These calculated values have been blurred a little, so none is exact.

The table lists the approximate PBE0 E(+2/0) - E_VBM for the C(O)–V(O) complex in o-hafnium(IV) oxide (Pca21) as 3.22 eV.
The ΔEv (PdSe2 relative to MoSSe) for MoSSe/PdSe2 bilayer (remark: this method failed a lab check: barrier for holes), according to approximate r²SCAN+rVV10 with HSE06 band edges, is -0.88 eV.
According to approximate DFT-HSE06, the metastable E(+1/0) - E_VBM for C on O's site next to Y on Hf's site in HfZrO4 (Pc, an ordered alloy) equals 2.79 eV.
Density functional theory with approximate r²SCAN+rVV10 with HSE06 band edges puts the ΔEc (Mg(OH)2 relative to CdCl2) for Mg(OH)2/CdCl2 bilayer at 2.65 eV.
The table lists the approximate r²SCAN+rVV10 with HSE06 band edges ΔEc (MoSTe relative to MoSeS) for MoSTe on MoSeS as 0.63 eV.
